Properties predicted by machine learning.

ML-r²SCAN+rVV10 run on SnCaBa2S4 [P2/m, no. 10], at 300 kelvin finished: percentage contribution of four-phonon processes to the scattering of heat-carrying phonons = 18.0
ML-r2SCAN meta-GGA run on AuZr9Nb2 [P4/mmm, no. 123] finished: cohesive energy with SOC = 5.58 eV per atom
ML-r2SCAN meta-GGA run on MgRb2FrF5 [C2/m, no. 12] finished: conduction-band density-of-states effective mass = 0.47 m0
ML-r2SCAN meta-GGA run on Mg10Cu2La [Fmmm, no. 69] finished: largest principal value of ω_p = 4.60 eV
ML-r2SCAN meta-GGA run on Au4PtPm [R3m, no. 160] finished: solar-weighted absorptance of an optically thick sample = 40.0 %
ML-r²SCAN+rVV10 run on Ga6AsP5 [C2/c, no. 15] finished: total magnetic moment per atom = 0.000 μ_B/atom
ML-r2SCAN meta-GGA run on Au22Pd5IrLa2Sr2 [P1, no. 1] finished: bulk modulus B = 119 GPa
ML-r2SCAN meta-GGA run on V2Ba3O3As4 [P63, no. 173] finished: phonon cutoff frequency = 786 cm-1